ML-r2SCAN+rVV10 gives the HfTe$_2$/ML WSSe (S side down) contact an ideal work of separation (unrelaxed) of 0.3 J/m2.
ML-DFT-r2SCAN predicts that orthorhombic Gd$_3$YV$_4$O$_{16}$ (C222) has an estimated E$_{gap}$ of 3.3 eV.
ML-DFT-r2SCAN predicts that trigonal Ho$_2$Fe$_6$H$_5$ (P-31m) has a ΔH$_f$ of -0.2 eV/atom.
ML-DFT-r2SCAN gives the MgRh/Si(100) interface, with Al segregation an interface energy per unit area of -0.7 J/m2.
ML-DFT-r2SCAN predicts that non-crystalline Zr–Ti–Al–La–O (15.2 at.% Zr, 8.5 at.% Ti, 6.3 at.% Al, 5.3 at.% La and 64.7 at.% O) (remark: a learned potential made the glass) has a static k value of 22.
ML-r2SCAN+rVV10 gives tetragonal K$_5$Sn$_3$O$_4$ (P-4c2) a free-carrier plasma frequency of 1.4 eV.
ML-r2SCAN with HSE06 band edges gives $\mathrm{Al_{Si}}$ in antifluorite magnesium silicide (growth conditions giving the lowest defect formation energy) (remark: further charges may be stable) a defect formation energy at mid-gap of 0.9 eV.
ML-DFT-HSE06 gives B24H32FeN2O10 (P-1) an estimated E$_{gap}$ of 3.7 eV.
ML-r2SCAN+rVV10 with HSE06 band edges predicts that Rh(001) on an AlN(10−10) substrate has an n-type SBH of 3.4 eV.
ML-r2SCAN+rVV10 predicts that the (001) face of orthorhombic selenium dioxide (SeO$_2$) (Pnma) has an E$_{vac}$ − E$_{VBM}$ of 8.1 eV.
ML-RPBE predicts that the (001) face of monoclinic Nb$_2$Bi (C2/m) has an E$_{ads}$(N) from RPBE of -0.1 eV.
ML-r2SCAN+U gives monoclinic Ag$_2$Cu$_3$O$_4$ (C2/m) an estimated E$_{gap}$ of 0.6 eV.
ML-r2SCAN on a learned potential's paths gives nitrogen vacancy diffusion in cubic CSc$_7$N$_8$ (Fm-3m) (path: the easiest) a migration barrier of 1.9 eV.
ML-DFT-r2SCAN predicts that the (100) surface of La2MgSnO6 (P21/c) has an E$_{vac}$ − E$_{VBM}$ of 5.9 eV.
ML-DFT-r2SCAN gives a-PtFe (atomic ratio Pt:Fe = 74:26) (remark: a learned potential made the glass) a volumetric mass density of 14.3 g/cm^3.
an ML model of a dielectric-dependent hybrid + spin-orbit coupling gives the β-AlGaO$_3$/β-(Al$_{0.375}$Ga$_{0.625}$)$_2$O$_3$ heterojunction on a (−201) β-Al$_{0.25}$In$_{0.5}$Ga$_{1.25}$O$_3$ substrate (remark: this method failed a lab check) a barrier height for electrons going from β-AlGaO$_3$ to β-Al$_{0.75}$Ga$_{1.25}$O$_3$ of -0.2 eV.